crystal & space group & case & method & site-exchange energy for two neighboring atoms [eV] \\
\hline
copper(II) tantalate & #14 & Cu/Ta site exchange, charge: 0 & ML-r2SCAN meta-GGA & 1.67 \\
tellurium disulfide & #19 & S/Te site exchange, charge: 0 & ML-r²SCAN+rVV10 & 0.30 \\
NiAsN₃ & #148 & As/N site exchange, charge: 0 & ML-r²SCAN+rVV10 & 4.83 \\
Hf₃In₂Cu₂Se₈ & #12 & Hf/In site exchange, charge: 0 & ML-r2SCAN meta-GGA & 2.05 \\
SrSnSi2O7 & Cmcm & Si and Sn on each other's sites, charge: 0 & ML-r2SCAN meta-GGA & 2.96 \\
W₆Mo₅Ni₄Fe₆Ta & #71 & Ta/W site exchange, charge: 0 & ML-r2SCAN meta-GGA & -0.34 \\
Al5In21As26 & R-3m & Al and In on each other's sites, charge: 0 & ML-r2SCAN meta-GGA & -0.18 \\
LaPdP & C2/m & Pd and La on each other's sites, charge: 0 & ML-r2SCAN meta-GGA & 4.55 \\
Bi₄HfLa₃Ba₁₆ & #14 & Bi/La site exchange, charge: 0 & ML-r2SCAN meta-GGA & 0.65 \\
CuBiSrS₃ & #11 & Bi/Sr site exchange, charge: 0 & ML-r²SCAN+rVV10 & 0.65 \\
MnHfN2 & P4/mmm & Hf and Mn on each other's sites, charge: 0 & ML-r2SCAN meta-GGA & 0.05 \\
magnesium orthogermanate & #141 & Mg/Ge site exchange, charge: 0 & ML-r2SCAN meta-GGA & 3.01 \\